Estimated by a model fitted to DFT

With ML-estimated r2SCAN+rVV10, we obtain for tetragonal Cu2ZnGeS4(001) grown on rhombohedral CdCN2(01-12) an interfacial work of separation of 0.58 J/m².
Calculations on Pm-3m TiRu(100) on P3121 BaZnO2(01-12) with ML-estimated r2SCAN+rVV10 (remark: this method failed a lab check: work of separation) yield an interfacial work of separation of 2.57 J/m².
Calculations on cubic CsF(110) grown on orthorhombic RbO(011) with ML-estimated r2SCAN+rVV10 yield an interfacial work of separation of 0.32 J/m².
With ML-estimated r2SCAN+rVV10, we obtain for cubic Ac(100) grown on cubic Ti3AlC(100) an interfacial work of separation of 2.2 J/m².